Estimated by a model fitted to DFT

Q: What does estimated r2SCAN+rVV10 give for a rhombohedral bismuth(0001)/cubic potassium zinc fluoride (100) stack (remark: this method failed a lab check: work of separation)?
A: The W_sep is 0.4 J/m2.

Q: What does estimated r2SCAN+rVV10 give for a rock-salt terbium monotelluride (100)/tetragonal silver indium selenide (110) stack (remark: this method failed a lab check: work of separation)?
A: The W_sep is 0.8 J/m2.